# Output of a DFT surrogate for materials that may not exist (not simulated directly)

We ran ML-r2SCAN on tetragonal Ru2Nb3 (I4/mmm, no. 139) and found that its ε″ (interband, 1.5 eV) is 34.3.